{"formula": "NiSb3O6", "sg": "Pbam", "case": "V_O^0, O-rich", "xc": "ML-r²SCAN+U", "formation energy [eV]": 2.98}
{"formula": "Ru3Cu gate on a-ZrO2", "xc": "ML-DFT (r2SCAN)", "remark": "a learned potential made the glass", "unrelaxed work of separation [J/m²]": 1.86}
{"formula": "amorphous Hf0.55Al0.28Zr0.17O1.86", "xc": "ML-r²SCAN+rVV10", "remark": "a learned potential made the glass", "formation energy [eV/atom]": -3.59}
{"formula": "largely disordered Zr3Hf gate on a-HfSiO4", "xc": "ML-DFT (r2SCAN)", "remark": "a learned potential made the glass", "unrelaxed work of separation [J/m²]": 3.32}
{"formula": "amorphous Ta45Al36Si19 oxide", "xc": "ML-DFT (r2SCAN)", "remark": "a learned potential made the glass", "formation energy [eV/atom]": -2.99}
{"formula": "NiO2 (nickel(IV) oxide)", "sg": "P-3m1", "case": "Cl_O", "xc": "an ML model of the study of a defect (r²SCAN+rVV10, against HSE06's band edges)", "remark": "further charges may be stable", "defect's formation energy in mid-gap, under the growth that favours it [eV]": 2.31}
{"formula": "Pd3AlSb7", "sg": "P21/m", "case": "(10-1) surface", "xc": "ML-DFT (r2SCAN)", "surface energy [J/m²]": 0.58}
{"formula": "amorphous As23Ge22S15W40", "xc": "ML-r²SCAN with HSE06's shift", "remark": "a learned potential made the glass; this method failed a lab check", "predicted Tauc gap [eV]": 1.96}
{"formula": "amorphous Ge32Sb20Se17Si15Te16", "xc": "ML-r²SCAN+D3", "remark": "a learned potential made the glass", "predicted gap without tail states [eV]": 1.13}
{"formula": "Sr3Ni2RhBi3", "sg": "Cmcm", "case": "V_Sr^0, Sr-rich", "xc": "ML-DFT (r2SCAN)", "formation energy [eV]": 2.71}
{"formula": "TiC(100) (Fm-3m)/KPrTe2(10-14) (R-3m) contact", "xc": "ML-r²SCAN+rVV10 with HSE06 band edges", "remark": "this method failed a lab check; 4f levels left out", "electron barrier [eV]": 1.10}
{"formula": "Ag2In2SeS3", "sg": "C2", "case": "interstitial H", "xc": "ML-hybrid DFT (HSE06)", "remark": "further charges may be stable", "transition level above valence band (+1/0) [eV]": 1.37}
{"formula": "Na2PaBr6", "sg": "P-3m1", "xc": "ML-r²SCAN+U", "hole mass [m_e]": 31.9}
{"formula": "Y3TaGe2O11", "sg": "I4_1/amd", "case": "(411)-oriented surface", "xc": "ML-r²SCAN+rVV10", "surface energy [J/m²]": 1.55}
{"formula": "SrSn2As2", "sg": "Pmma", "xc": "ML-hybrid DFT (HSE06)", "predicted band gap [eV]": 0.03}
{"formula": "Na2Sb2S6", "sg": "P21/m", "xc": "ML-DFT (r2SCAN)", "remark": "without LO-TO splitting", "highest zone-center phonon frequency [cm⁻¹]": 387}